These calculated values have been blurred a little, so none is exact.

The approximate HSE06 hybrid DFT value of the pairing energy (positive if bound) for Fermi level at the valence band maximum for B on Ga's site next to S on As's site in zinc-blende GaAs (F-43m) is about -0.22 eV.
The approximate HSE06 with spin–orbit coupling functional places the segregation energy ΔE$_{seg}$ vs. bulk for Sb for Si in plane 1 (site 2, with 2 Ge and 2 Si as neighbours) at a contact of amorphous Ti0.50(Si,Ge)0.50 on Si0.5Ge0.5, sample 11 at -0.9 eV.
The approximate r2SCAN meta-GGA data give the (0/-) defect level above the top of the valence band for C on Si's site next to Pt on Si's site in diamond cubic Si (Fd-3m) as 0.88 eV.
Note on a Si$_{0.21875}$Ge$_{0.78125}$/Si$_{0.375}$Ge$_{0.59375}$Sn$_{0.03125}$ heterostructure on Si$_{0.5}$Ge$_{0.5}$(001): E$_c$(second layer) - E$_c$(first layer) with approximate HSE06 with spin–orbit coupling is about -0.12 eV.
Density functional theory with approximate r2SCAN meta-GGA puts the segregation energy from bulk AlN for interfacial Fe occupying Al or Ga lattice sites in the AlN/GaN(0001) heterostructure (2.85×10¹⁴/cm²) at about -0.01 eV.
The entry for the Al$_{0.25}$Ga$_{0.75}$As/GaAs(001) heterostructure with an interfacial As atom replaced by Te (1.56×10¹⁴/cm²) records the approximate HSE06 hybrid DFT relative energy for As-site substitution in the fourth GaAs atomic layer (main interface site = 0) as about 0.03 eV.
Our approximate r2SCAN+rVV10 with HSE06 band edges estimate of the E$_v$(bottom layer) - E$_v$(top layer) for PtSeS on PtSTe (remark: this method failed a lab check: barrier for holes) is 0.62 eV.
In approximate r2SCAN (Ansatz, relaxing), the segregation energy per defect associated with a Σ3(111) grain boundary in Ir with B in hole 1 is -0.95 eV.
Here the E$_c$(film) - E$_c$(substrate) for the orthorhombic LaYO$_3$(110)/loellingite FeAs$_2$(001) interface is given by approximate r2SCAN+rVV10 with HSE06 band edges as about 2.3 eV.
Within approximate HSE06 hybrid DFT, the (5-/6-) defect level above the top of the valence band for Mg on Hf's site next to Ta on Hf's site in HfO2 (Pca21) (remark: some electrons of Mg_Hf–Ta_Hf(-5) may be the host's own; Mg_Hf–Ta_Hf(-5) may not be converged; some electrons of Mg_Hf–Ta_Hf(-6) may be the host's own; Mg_Hf–Ta_Hf(-6) may not be converged) comes to 5.61 eV.
System: the Ta-H pair ($\mathrm{Ta_{Sn}}$–$\mathrm{H_{i}}$) in rutile SnO$_2$ (P4$_2$/mnm); functional: approximate HSE06 hybrid DFT; pairing energy (positive if bound) for neutral pair from neutral constituents: -0.1 eV.
The approximate r2SCAN meta-GGA number for the upper limit of the migration energy for three-dimensional diffusion of $\mathrm{Zn_{i}}$ migration in α-quartz SiO$_2$ (P3$_2$21, +2 charge state) is about 1.0 eV.
The approximate HSE06 hybrid DFT data give the three-dimensional migration energy for $\mathrm{Fe_{i}}$ migration in zincblende BN (F-43m, +2 charge state) (remark: At the highest saddle the closed shell isn't the lowest electronic state) as 3.96 eV.
Note on $\mathrm{Sn_{i}}$ migration in polar orthorhombic HfO$_2$ (Pca2$_1$, +4 charge state) (remark: r2SCAN's barrier changed by +0.41 eV from the smaller supercell to the larger, so it may not be converged in the cell's size): migration energy (E$_m$) parallel to [0 0 1] with approximate r2SCAN meta-GGA is about 2.70 eV.
